1. Sn–Te–Se glass (12 at.% Sn, 77 at.% Te and 11 at.% Se): ML-r2SCAN with HSE06's shift (remark: a learned potential made the glass; this method failed a lab check) predicted optical band gap (Tauc) 0.37 eV
2. Ge–Sb–Te glass (6 at.% Ge, 20 at.% Sb and 74 at.% Te): ML-r2SCAN with HSE06's shift (remark: a learned potential made the glass; this method failed a lab check) predicted optical band gap (Tauc) 0.51 eV
3. C–Se glass (34 at.% C and 66 at.% Se): ML-r2SCAN with HSE06's shift (remark: a learned potential made the glass; this method failed a lab check) predicted optical band gap (Tauc) 2.06 eV
4. amorphous La64Al26Sc10 oxide: ML-r2SCAN with HSE06's shift (remark: a learned potential made the glass; this method failed a lab check) predicted optical band gap (Tauc) 5.31 eV
5. Hf-Sr-O-N glass (cation ratio Hf:Sr = 75:25, N/(N+O) = 0.48): ML-r2SCAN with HSE06's shift (remark: a learned potential made the glass; this method failed a lab check) predicted optical band gap (Tauc) 3.27 eV
6. Si–Te–Se glass (56 at.% Si, 8 at.% Te and 36 at.% Se): ML-r2SCAN with HSE06's shift (remark: a learned potential made the glass; this method failed a lab check) predicted optical band gap (Tauc) 1.65 eV
7. TeBiOx glass (Te:Bi = 86:14): ML-r2SCAN with HSE06's shift (remark: a learned potential made the glass; this method failed a lab check) predicted optical band gap (Tauc) 3.57 eV
8. Ga–As–Sb–Te glass (9 at.% Ga, 43 at.% As, 10 at.% Sb and 38 at.% Te): ML-r2SCAN with HSE06's shift (remark: a learned potential made the glass; this method failed a lab check) predicted optical band gap (Tauc) 0.67 eV
9. Ge–Te–Se glass (45 at.% Ge, 52 at.% Te and 3 at.% Se): ML-r2SCAN with HSE06's shift (remark: a learned potential made the glass; this method failed a lab check) predicted optical band gap (Tauc) 0.37 eV
10. Ca0.35Hf0.33B0.17Y0.15Ox glass: ML-r2SCAN with HSE06's shift (remark: a learned potential made the glass; this method failed a lab check) predicted optical band gap (Tauc) 5.63 eV
11. Hf0.48Y0.35Ti0.17Ox glass: ML-r2SCAN with HSE06's shift (remark: a learned potential made the glass; this method failed a lab check) predicted optical band gap (Tauc) 4.44 eV
12. Si0.62Zr0.23W0.15Ox glass: ML-r2SCAN with HSE06's shift (remark: a learned potential made the glass; this method failed a lab check) predicted optical band gap (Tauc) 4.71 eV
13. amorphous Ge49Si7S44: ML-r2SCAN with HSE06's shift (remark: a learned potential made the glass; this method failed a lab check) predicted optical band gap (Tauc) 0.77 eV
14. Ga–As–Se–S glass (28 at.% Ga, 21 at.% As, 30 at.% Se and 21 at.% S): ML-r2SCAN with HSE06's shift (remark: a learned potential made the glass; this method failed a lab check) predicted optical band gap (Tauc) 1.68 eV
15. Al0.55Ti0.31Ba0.14Ox glass: ML-r2SCAN with HSE06's shift (remark: a learned potential made the glass; this method failed a lab check) predicted optical band gap (Tauc) 4.54 eV
16. Ba0.49Zr0.41Ti0.1Ox glass: ML-r2SCAN with HSE06's shift (remark: a learned potential made the glass; this method failed a lab check) predicted optical band gap (Tauc) 4.92 eV
17. HfTeAlOx glass (Hf:Te:Al = 79:14:7): ML-r2SCAN with HSE06's shift (remark: a learned potential made the glass; this method failed a lab check) predicted optical band gap (Tauc) 4.45 eV
18. Zr0.54Ba0.24Nb0.22Ox glass: ML-r2SCAN with HSE06's shift (remark: a learned potential made the glass; this method failed a lab check) predicted optical band gap (Tauc) 4.75 eV
19. Sn0.5Si0.32Al0.18Ox glass: ML-r2SCAN with HSE06's shift (remark: a learned potential made the glass; this method failed a lab check) predicted optical band gap (Tauc) 3.34 eV
20. Si–Te–Se glass (24 at.% Si, 24 at.% Te and 52 at.% Se): ML-r2SCAN with HSE06's shift (remark: a learned potential made the glass; this method failed a lab check) predicted optical band gap (Tauc) 1.41 eV
21. amorphous Zr50Ti19Fe16Bi15 oxide: ML-r2SCAN with HSE06's shift (remark: a learned potential made the glass; this method failed a lab check) predicted optical band gap (Tauc) 3.99 eV
22. Si0.61Y0.24P0.15Ox glass: ML-r2SCAN with HSE06's shift (remark: a learned potential made the glass; this method failed a lab check) predicted optical band gap (Tauc) 6.79 eV
23. Ta–Sb–Se glass (38 at.% Ta, 17 at.% Sb and 45 at.% Se): ML-r2SCAN with HSE06's shift (remark: a learned potential made the glass; this method failed a lab check) predicted optical band gap (Tauc) 1.86 eV
24. Ta0.35Nb0.34Hf0.17Ti0.14Ox glass: ML-r2SCAN with HSE06's shift (remark: a learned potential made the glass; this method failed a lab check) predicted optical band gap (Tauc) 4.30 eV
25. Sb–Te–S glass (33 at.% Sb, 34 at.% Te and 33 at.% S): ML-r2SCAN with HSE06's shift (remark: a learned potential made the glass; this method failed a lab check) predicted optical band gap (Tauc) 0.82 eV
26. SiPTiOx glass (Si:P:Ti = 89:7:4): ML-r2SCAN with HSE06's shift (remark: a learned potential made the glass; this method failed a lab check) predicted optical band gap (Tauc) 5.34 eV
27. Ga–Te–Se glass (13 at.% Ga, 7 at.% Te and 80 at.% Se): ML-r2SCAN with HSE06's shift (remark: a learned potential made the glass; this method failed a lab check) predicted optical band gap (Tauc) 1.17 eV
28. Ti–Se glass (27 at.% Ti and 73 at.% Se): ML-r2SCAN with HSE06's shift (remark: a learned potential made the glass; this method failed a lab check) predicted optical band gap (Tauc) 1.57 eV
29. As–P glass (47 at.% As and 53 at.% P): ML-r2SCAN with HSE06's shift (remark: a learned potential made the glass; this method failed a lab check) predicted optical band gap (Tauc) 1.00 eV
30. amorphous Si81P12Ba7 oxide: ML-r2SCAN with HSE06's shift (remark: a learned potential made the glass; this method failed a lab check) predicted optical band gap (Tauc) 7.15 eV
31. Ta0.51In0.22Y0.17Sc0.1Ox glass: ML-r2SCAN with HSE06's shift (remark: a learned potential made the glass; this method failed a lab check) predicted optical band gap (Tauc) 4.72 eV
32. Ge–Si–S glass (11 at.% Ge, 8 at.% Si and 81 at.% S): ML-r2SCAN with HSE06's shift (remark: a learned potential made the glass; this method failed a lab check) predicted optical band gap (Tauc) 2.40 eV